Properties predicted by machine learning

YLuTiSnO6 [R-3]
functional: ML-DFT (r2SCAN)
K0: 89 GPa